Surrogate-model predictions

At the ML-estimated r²SCAN+rVV10 level, P-3m1 CaZn2As2(0001) on Fm-3m PbS(111) shows a work per unit area to separate the interface into two free surfaces of 0.64 J m-2. According to ML-estimated r²SCAN+rVV10, hexagonal Tc(10-10) on top of hexagonal Ta₄AlC₃(0001) has a work per unit area to separate the interface into two free surfaces of 5.4 J m-2. According to ML-estimated r²SCAN+rVV10, tetragonal ZrS(001) on top of orthorhombic PdSi(011) has a work per unit area to separate the interface into two free surfaces of 1.07 J m-2. According to ML-estimated r²SCAN+rVV10, tetragonal CaGeN₂(001) on top of rhombohedral NaYS₂(10-14) has a work per unit area to separate the interface into two free surfaces of 1.46 J m-2. According to ML-estimated r²SCAN+rVV10, R-3m Bi2Te3(0001) on Pmn21 Ag3PS4(010) has a work per unit area to separate the interface into two free surfaces of 0.27 J m-2. According to ML-estimated r²SCAN+rVV10, cubic ZrIr₃(100) on top of monoclinic HfTe₃(001) has a work per unit area to separate the interface into two free surfaces of 2.32 J m-2. According to ML-estimated r²SCAN+rVV10, C2/m NbTe2(10-1) on P63/mcm Mn5Ge3(10-10) has a work per unit area to separate the interface into two free surfaces of 0.89 J m-2. At the ML-estimated r²SCAN+rVV10 level, tetragonal Ta₂Ni(110) on top of tetragonal CuAlS₂(101) (remark: this method failed a lab check: work of separation) shows a work per unit area to separate the interface into two free surfaces of 2.83 J m-2. According to ML-estimated r²SCAN+rVV10, rhombohedral Ni₃S₂(10-11) on top of monoclinic Ni₃Sn₄(100) has a work per unit area to separate the interface into two free surfaces of 2.14 J m-2. At the ML-estimated r²SCAN+rVV10 level, orthorhombic Cu₃Sn(100) on top of orthorhombic GeSe(100) (remark: this method failed a lab check: work of separation) shows a work per unit area to separate the interface into two free surfaces of 0.69 J m-2. According to ML-estimated r²SCAN+rVV10, cubic LaMg₂(100) on top of tetragonal BPO₄(100) (remark: this method failed a lab check: work of separation) has a work per unit area to separate the interface into two free surfaces of 0.89 J m-2. According to ML-estimated r²SCAN+rVV10, cubic SrTl(111) on top of tetragonal KAgO(101) (remark: this method failed a lab check: work of separation) has a work per unit area to separate the interface into two free surfaces of 0.85 J m-2. At the ML-estimated r²SCAN+rVV10 level, hexagonal Pm(0001) on top of cubic V₃Si(111) shows a work per unit area to separate the interface into two free surfaces of 3.42 J m-2. According to ML-estimated r²SCAN+rVV10, orthorhombic CaBr₂(100) on top of tetragonal ThOTe(001) has a work per unit area to separate the interface into two free surfaces of 0.24 J m-2. According to ML-estimated r²SCAN+rVV10, hexagonal V₂AlC(0001) on top of orthorhombic Mg₂SiO₄(100) (remark: this method failed a lab check: work of separation) has a work per unit area to separate the interface into two free surfaces of 1.6 J m-2. At the ML-estimated r²SCAN+rVV10 level, cubic ZrB₁₂(110) on top of orthorhombic GdAlO₃(100) (remark: this method failed a lab check: work of separation) shows a work per unit area to separate the interface into two free surfaces of 2.54 J m-2. According to ML-estimated r²SCAN+rVV10, rhombohedral InF₃(01-12) on top of orthorhombic LaYO₃(110) has a work per unit area to separate the interface into two free surfaces of 1.81 J m-2. According to ML-estimated r²SCAN+rVV10, tetragonal CdGeAs₂(100) on top of orthorhombic SrN₆(001) has a work per unit area to separate the interface into two free surfaces of 0.65 J m-2. At the ML-estimated r²SCAN+rVV10 level, hexagonal NbN(10-11) on top of orthorhombic ScSi(001) shows a work per unit area to separate the interface into two free surfaces of 2.52 J m-2. At the ML-estimated r²SCAN+rVV10 level, cubic TiN(100) on top of cubic CuS₂(100) shows a work per unit area to separate the interface into two free surfaces of 1.34 J m-2. At the ML-estimated r²SCAN+rVV10 level, tetragonal Pd₄S(100) on top of hexagonal Hf₅Ge₃(10-10) shows a work per unit area to separate the interface into two free surfaces of 4.78 J m-2. According to ML-estimated r²SCAN+rVV10, P63/mmc Dy(10-10) on Fm-3m LaS(100) has a work per unit area to separate the interface into two free surfaces of 1.28 J m-2. According to ML-estimated r²SCAN+rVV10, cubic PbS(111) on top of tetragonal Ba₃In₂O₆(001) has a work per unit area to separate the interface into two free surfaces of 0.46 J m-2. At the ML-estimated r²SCAN+rVV10 level, rhombohedral Bi₃Se₄(0001) on top of cubic PrB₆(111) shows a work per unit area to separate the interface into two free surfaces of 0.53 J m-2.